{"formula": "Gd2BiO2 (001) deposited on B6O (10-11)", "xc": "ML-r2SCAN+rVV10 with HSE06 band edges", "remark": "this method failed a lab check; 4f levels left out", "Schottky barrier to the conduction band [eV]": 1.21}
{"formula": "Nb2Pd2K2InAl", "sg": "No. 115", "xc": "ML-r²SCAN", "bare plasma frequency ω_pl [eV]": 2.09}
{"formula": "zincblende MgTe", "case": "(100)-oriented surface, from the bulk band edges", "xc": "ML-HSE", "ionization potential [eV]": 7.19}
{"formula": "Hg2Tl7", "sg": "P-3m1", "xc": "ML-HSE", "predicted energy gap [eV]": 0.00}
{"formula": "MgTl6S8", "sg": "No. 225", "case": "(100)-oriented surface", "xc": "ML-RPBE", "ΔE_O (RPBE) [eV]": 1.77}
{"formula": "Ca2ZnP2", "sg": "No. 37", "xc": "ML-r2SCAN+rVV10", "bulk modulus [GPa]": 60}
{"formula": "a-Si-Nb-O-N (cation ratio Si:Nb = 70:30, N/(N+O) = 0.65)", "xc": "ML-r2SCAN+rVV10", "remark": "a learned potential made the glass", "density [g/cc]": 3.70}
{"formula": "NaAlO2", "sg": "C2/m", "case": "interstitial P", "xc": "an ML model of the study of a defect (r2SCAN, against HSE06's band edges)", "remark": "further charges may be stable", "ΔH_f of the defect at E_F = E_VBM + E_g/2 in its most favorable growth limit [eV]": 6.20}
{"formula": "CsK2RbTl2Re6O24", "sg": "No. 156", "case": "300 K", "xc": "ML-r²SCAN", "lattice thermal conductivity κ_pure of isotopically pure material [W m⁻¹ K⁻¹]": 0.41}
{"formula": "amorphous Si72Ta28 oxide", "xc": "ML-r2SCAN+rVV10", "remark": "a learned potential made the glass", "elastic modulus [GPa]": 68}
{"formula": "La3GaGe", "sg": "No. 69", "case": "(011)-oriented surface", "xc": "ML-r²SCAN", "E_vac − E_F [eV]": 2.70}
{"formula": "LaFe2As2", "sg": "No. 129", "case": "(112)-oriented surface", "xc": "ML-r²SCAN", "γ_surf [J m-2]": 0.90}
{"formula": "RbGeS", "sg": "No. 164", "xc": "ML-HSE", "predicted energy gap [eV]": 0.48}
{"formula": "a-AlSiScOx (Al:Si:Sc = 71:17:12)", "xc": "ML-r2SCAN+rVV10", "remark": "a learned potential made the glass", "elastic modulus [GPa]": 133}
{"formula": "CuZn2AlTe4", "sg": "No. 121", "case": "Ge incorporated on the Te sublattice (Ge_Te)", "xc": "ML-HSE", "remark": "further charges may be stable", "E(0/1-) - E_VBM [eV]": 0.64}
{"formula": "amorphous SiO2/HfO2 with a dipole layer of Ra oxide (3.6×10¹⁴ cations/cm²)", "xc": "ML-r²SCAN", "remark": "a learned potential made the glass; this method failed a lab check; the HfO2 is largely crystalline", "ΔV_th [V]": -1.120}
{"formula": "Y2ZrPt2", "sg": "P4mm", "xc": "ML-r²SCAN", "bare plasma frequency ω_pl [eV]": 3.58}
{"formula": "Er5TlGa2", "sg": "No. 140", "case": "Ga vacancy diffusion, path: the easiest", "xc": "ML-r2SCAN on a learned potential's paths", "migration energy ΔE_m [eV]": 1.95}
{"formula": "Sr (001)/SrO (001) interface", "xc": "ML-r2SCAN+rVV10", "remark": "this method failed a lab check", "ideal work of separation (W_sep) [J m-2]": 0.48}
{"formula": "In0.4375Al0.5625As0.75Sb0.25/Hg0.1875Zn0.1875Mg0.625S0.625Se0.375 heterostructure (substrate: GaAs(001))", "xc": "ML-HSE06+SOC", "remark": "this method failed a lab check", "band offset VBM(In0.4375Al0.5625As0.75Sb0.25) − VBM(Hg0.1875Zn0.1875Mg0.625S0.625Se0.375) [eV]": 1.78}
{"formula": "PdSi3", "sg": "No. 166", "case": "(01-15)-oriented surface", "xc": "ML-r²SCAN", "E_vac − E_F [eV]": 4.72}
{"formula": "In5Te2Se3S3O2", "sg": "No. 2", "xc": "ML-r²SCAN", "ΔH_f [eV/atom]": -0.76}
{"formula": "gehlenite (Ca2Al2SiO7)", "xc": "ML-r²SCAN", "bulk modulus [GPa]": 111}
{"formula": "Ba15Sr10La9Y6Sc5", "sg": "P63/mcm", "case": "neutral Ba vacancy, Ba-rich", "xc": "ML-r2SCAN+rVV10", "ΔE_f [eV]": 0.95}